Estimates, from a fitted model

For each compound: ML-estimated θ_D [K]; ML-estimated formation energy [eV/atom]; ML-estimated volume per atom [Å³ per atom]; ML-estimated modulus of compression [GPa]
tetragonal LaCuBi2 [#129]: 183, -0.64, 26.2, 65
SiNi3Pd4: 327, -0.28, 13.04, 188
CsCuBP2O11: 297, -1.8, 14.97, 25.4
BaNi2 [Fd-3m]: 184, -0.07, 18.92, 67
Y3O4I: 338, -3.6, 17.61, 83
ZrB: 601, -0.8, 13.51, 175
Li0.05Na0.95Br: 219, -1.9, 26.5, 20.7
Sr3ZrN5: 366, -1.1, 17.08, 80
MgNi0.625SbPd0.625: 301, -0.56, 18.12, 95
S0.83Ni0.17 [Im-3m]: 274, -0.19, 20.4, 24.4
Sb7Pd3: 226, -0.35, 23.1, 95
LaEu2ClO4: 309, -3.4, 16.84, 94
Cs2Cr3As3: 183, -0.40, 25.6, 30.2
orthorhombic CuPPt [#62]: 239, -0.36, 14.11, 159
SrSn3Au: 183, -0.46, 26.9, 57
In0.9Fe0.1Sb: 197, -0.13, 29.9, 48.4
Dy3Pd6Sb5: 206, -0.9, 20.5, 100
Mn2Co: 437, -0.12, 12.14, 131
Sr8In22.13Si23.87: 283, -0.20, 24.9, 56
cubic Fe6Mo6C [#227]: 468, -0.04, 12.70, 261
hexagonal NbReGe [#189]: 312, -0.35, 15.57, 230
PdAs: 240, -0.40, 16.76, 120
RhCuSe2: 213, -0.38, 18.40, 92
Ce2Re3Ge5: 268, -0.50, 18.53, 139